Estimated by a model fitted to DFT

With ML-estimated r2SCAN+rVV10, we obtain for the MoSi2(110)–Rh(111) interface (remark: this method has passed no lab check, and failed one on pairs that react) a work of separation of 4.76 J/m^2.
With ML-estimated r2SCAN+rVV10, we obtain for ScTe(10-13) (P63/mmc)/W(110) (Im-3m) a work of separation of 2.67 J/m^2.
With ML-estimated r2SCAN+rVV10, we obtain for P6/mmm BaAg5(10-10) on Fm-3m Ac(111) a work of separation of 2.01 J/m^2.
Calculations on SrTiO3(100) (Pm-3m)/Cu2WS4(001) (I-42m) with ML-estimated r2SCAN+rVV10 yield a work of separation of 0.51 J/m^2.
With ML-estimated r2SCAN+rVV10, we obtain for Ta2C(01-11) (P-3m1)/Cu3NbS4(110) (P-43m) (remark: this method failed a lab check: work of separation) a work of separation of 1.85 J/m^2.
Calculations on PtGe2(110) (Pnnm)/V3B2(201) (P4/mbm) with ML-estimated r2SCAN+rVV10 yield a work of separation of 3.11 J/m^2.
Calculations on LiGa(110) (Fd-3m)/Mo5Si3(101) (I4/mcm) with ML-estimated r2SCAN+rVV10 yield a work of separation of 2.56 J/m^2.
Calculations on Ba3SnO(110) (Pm-3m)/Ti2AlC(0001) (P63/mmc) with ML-estimated r2SCAN+rVV10 yield a work of separation of 1.46 J/m^2.
With ML-estimated r2SCAN+rVV10, we obtain for TiRe(100) (Pm-3m)/LaGa2(10-11) (P6/mmm) a work of separation of 3.55 J/m^2.
With ML-estimated r2SCAN+rVV10, we obtain for Nb4O5(201) (P42/nmc)/Yb(111) (Fm-3m) a work of separation of 1.88 J/m^2.
With ML-estimated r2SCAN+rVV10, we obtain for Fe(110) (Im-3m)/Au(110) (Fm-3m) a work of separation of 3.46 J/m^2.
Calculations on FeSe2(010) (Pnnm)/CuAlO2(01-12) (R-3m) with ML-estimated r2SCAN+rVV10 yield a work of separation of 0.47 J/m^2.